Surrogate-model predictions

compound; case; method; rate-limiting migration barrier [eV]
SiC; Zr_int^0, 3C; ML-estimated r2SCAN; 1.86